Surrogate-model predictions (not simulated directly):

| Compound | Symmetry | Case | Method | Result |
|---|---|---|---|---|
| Li5Mn2Fe3O10 | C2/c | at 300 K | ML-r²SCAN+U | lattice thermal conductivity (c) 4.5 W/(m K) |
| LaRhGe | P213 | - | ML-r²SCAN | Debye temperature of the mean phonon frequency 247 K |